Estimates from a network trained on simulations for real and hypothetical materials (not simulated directly).

Calculations on N$_{Sc}$ in ScAlN$_2$ (space group Pna2$_1$) with ML-DD-RSH-CAM (remark: further charges may be stable) yield a transition level below conduction band (0/-1) of 2.37 eV.

With ML-r²SCAN with HSE06 band edges, we obtain for P on S's site in Cu6Hg3Sc4S12 (space group R3) (remark: further charges may be stable) a transition level below conduction band (0/-1) of 1.45 eV.